Provenance: each value below was estimated by a machine-learned model emulating the named method, and none was calculated or measured. Some random noise has been added.

The ML-estimated r2SCAN prediction for the bulk-to-interface segregation energy of an extra Fe atom between lattice sites at the buried interface of Be-covered SiGe(001) (remark: an idealized interface) is -2.5 eV.
In the ML-estimated r2SCAN description of a single O interstitial at the YGa/Si(111) interface (remark: an idealized interface), the segregation energy (dopant energy at the best interface site minus that inside the semiconductor) is -1.8 eV.
The ML-estimated r2SCAN value of the dopant segregation energy (positive if the dopant prefers the semiconductor interior to every interface site) for a substitutional Se atom at the plane of contact between TiAl and Si(001) (remark: an idealized interface) is -1.6 eV.
In ML-estimated r2SCAN, the segregation energy per atom (most stable interface position minus a position inside the semiconductor) associated with B occupying one Si site at the junction of Os (hcp) and SiGe(001) (remark: an idealized interface) is about -1.0 eV.
The energy of segregation (dopant at the optimal interface site minus dopant in the semiconductor) obtained with ML-estimated r2SCAN for an interface between amorphous Al0.6Ti0.4O1.7 and Si(001) containing an interstitial Sc atom (remark: an idealized interface; a learned potential made the glass) is -3.00 eV.
